Every entry in this file is a machine-learned estimate of what the listed functional would return, not a calculated or measured result. Some random noise has been added.

At the surrogate r2SCAN level, the relaxed work of separation (impurity left on the energetically preferred surface) for Ti-ended aluminium diboride-type TiB2(0001) coated with Mo(110), with 11.1 atoms/nm² of C at the boundary (remark: not checked against measurements) is 5.59 J/m2.
We report the surrogate r2SCAN interfacial segregation energy (energy at the preferred interface site, taking the semiconductor interior as zero) for Ga substituting for Si placed at the YZn3-on-Si(110) interface (remark: an idealized interface) as about -0.9 eV.
Note on a single F atom replacing Ge as a nearest neighbour of a single F interstitial in Ge (Fd-3m): neutral-pair binding energy (positive when the pair is more stable than its separate neutral parts) with surrogate HSE06 is 1.6 eV.
The neutral-pair binding energy (positive when the pair is more stable than its separate neutral parts) for a complex of As on the B sublattice and Ni on the B sublattice at nearest-neighbour separation in bulk hexagonal BN, according to surrogate HSE06, is about 1.8 eV.
